Estimated by a model fitted to DFT

surrogate HSE06 gives the P-on-Si substitution and one Zr atom in place of a host Si atom side by side in beta-Si3N4 (space group P63/m) a binding energy associated with P_Si(-1) + Zr_Si(-2) → P_Si–Zr_Si(-3) of 0.91 eV.
estimated HSE06 predicts that C at an interstitial site adjacent to Sb occupying one C site in 4H-SiC (space group P63mc) has a defect-pair binding energy for Sb_C(+1) + C_i(0) → Sb_C–C_i(+1) of 0.39 eV.
ML-HSE06 predicts that Hf occupying one In site paired with Mn substituting for In at nearest-neighbour distance in bixbyite In2O3 has an energy released by the reaction Hf_In(+1) + Mn_In(+2) → Hf_In–Mn_In(+3) of -0.58 eV.
ML-estimated HSE06 predicts that the 1NN complex of substitutional Se on the O site with Zn substituting for Y in bixbyite Y2O3 has an association energy for Se_O(0) + Zn_Y(-3) → Se_O–Zn_Y(-3) of 1.19 eV.
estimated HSE06 gives the nearest-neighbour configuration of a single Ag atom replacing Si and Pd at a site normally held by Si in diamond cubic Si a binding energy for E_F pinned at the conduction band's bottom of 1.44 eV.
surrogate HSE06 gives a nearest-neighbor pair of a vacancy on the N site and Nb at a Si site in Si2N2O (space group Cmc21) a binding energy of the +1 complex of 1.64 eV.
ML-estimated HSE06 predicts that the 1NN complex of a single Fe atom replacing Al with a single Sr atom replacing Al in α-Al2O3 has a binding energy (positive if they attract) (Fermi level at the conduction band's bottom) of -0.55 eV.
ML-predicted HSE06 gives a nearest-neighbor pair of a Sb_Ga substitution and cadmium in place of one gallium atom in wurtzite GaN a binding energy (positive if they attract) (Cd_Ga(-1) + Sb_Ga(+2) → Cd_Ga–Sb_Ga(+1)) of 0.92 eV.
ML-estimated HSE06 gives Na on the Sr sublattice as a nearest neighbour of Mo on the Sr sublattice in tetragonal SrTiO3 a binding energy of the complex formed via Mo_Sr(+2) + Na_Sr(-1) → Mo_Sr–Na_Sr(+1) of 0.06 eV.
ML-estimated HSE06 gives Ba substituting for Hf and the Mn interstitial on neighbouring sites in monoclinic HfO2 (space group P21/c) a stabilization energy of the pair in Ba_Hf(0) + Mn_i(+3) → Ba_Hf–Mn_i(+3) of 1.98 eV.
surrogate HSE06 predicts that a complex of Fe on the Ga site and a K atom at an interstitial site in β-Ga2O3 has an energy released by the reaction Fe_Ga(0) + K_i(+1) → Fe_Ga–K_i(+1) of 0.1 eV.
surrogate HSE06 gives the P_O-Na_i complex in α-quartz SiO2 an association energy for P_O(-1) + Na_i(+1) → P_O–Na_i(0) of 1.48 eV.
ML-HSE06 predicts that substitutional Mg on the Zr site with Sn on the Zr sublattice as its nearest neighbour in monoclinic ZrO2 has a defect-pair binding energy for Mg_Zr(+1) + Sn_Zr(0) → Mg_Zr–Sn_Zr(+1) of 0.33 eV.
estimated HSE06 predicts that an empty Cu lattice site next to one Li atom in an interstitial position in cuprite Cu2O has a binding energy associated with v_Cu(-1) + Li_i(+1) → v_Cu–Li_i(0) of 1.92 eV.
estimated HSE06 predicts that the 1NN complex of the C interstitial with C at a site normally held by Te in zinc-blende CdTe (space group F-43m) has a binding energy for E_F pinned at mid-gap of 2.33 eV.
estimated HSE06 gives the Ca_Al substitutional defect and the As-on-Al substitution side by side in wurtzite AlN (space group P63mc) a pair binding energy (As_Al(+2) + Ca_Al(0) → As_Al–Ca_Al(+2)) of 0.49 eV.